Estimated by a model fitted to DFT

Task: estimate the estimated HSE06 result for a Zr–Br defect pair (Zr(Hf)–Br(O)) in monoclinic HfO2 (P21/c).
Answer: Eb (> 0 is attractive) for Fermi level at the host's own trapped hole's level 0.06 eV

Q: What does ML-HSE06 give for a F–Fe defect pair (F(i)–Fe(Al)) in alpha-Al2O3 (remark: shallow levels aren't counted)?
A: The charge-state transition level (1+/0) referenced to the VBM is 1.03 eV.